# Estimates from a network trained on simulations for known or invented materials (not first-principles results)

At the ML-r2SCAN level, lanthanum oxyselenide (P3̄m1, No. 164) shows a frequency of the highest polar LO mode of 489 cm^-1.
At the ML-r2SCAN level, KHCrOF4 (P21) shows a frequency of the highest polar LO mode of 3326 cm^-1.
At the ML-r2SCAN level, PbMnF₆ (R3̄, No. 148) shows a frequency of the highest polar LO mode of 636 cm^-1.
According to ML-r2SCAN, Sc2HgO4 (C2/m) has a frequency of the highest polar LO mode of 751 cm^-1.
At the ML-r2SCAN+rVV10 and HSE06 level, SrScCrS₄ (P2₁/c, No. 14) shows a frequency of the highest polar LO mode of 403 cm^-1.
At the ML-r2SCAN+U and HSE06 level, CoNiSrF₆ (P312, No. 149) shows a frequency of the highest polar LO mode of 504 cm^-1.
At the ML-r2SCAN+rVV10 and r2SCAN level, NaSrP (P63mc) shows a frequency of the highest polar LO mode of 285 cm^-1.
According to ML-r2SCAN, Zn₂AsN₃ (Cmc2₁, No. 36) has a frequency of the highest polar LO mode of 853 cm^-1.
According to ML-r2SCAN+rVV10 and r2SCAN, Sr₄SiAs₄ (P4₂/nmc, No. 137) has a frequency of the highest polar LO mode of 371 cm^-1.
At the ML-r2SCAN and HSE06 level, InPtN₂O₂ (Fmmm, No. 69) shows a frequency of the highest polar LO mode of 2027 cm^-1.
According to ML-r2SCAN, Fr₂HgF₄ (I4/mmm, No. 139) has a frequency of the highest polar LO mode of 391 cm^-1.
At the ML-r2SCAN and r2SCAN+rVV10 level, Sr3SbAs (Pmmn) shows a frequency of the highest polar LO mode of 190 cm^-1.
According to ML-r2SCAN and r2SCAN+rVV10, K₃Be₃Ga₃P₇ (Cc, No. 9) has a frequency of the highest polar LO mode of 617 cm^-1.
According to ML-r2SCAN+rVV10 and r2SCAN, leiteite zinc metaarsenite has a frequency of the highest polar LO mode of 824 cm^-1.
At the ML-r2SCAN level, KHgF₃ (Pm3̄m, No. 221) shows a frequency of the highest polar LO mode of 442 cm^-1.
At the ML-r2SCAN level, SrSiV₂O₈ (C2/c, No. 15) shows a frequency of the highest polar LO mode of 1054 cm^-1.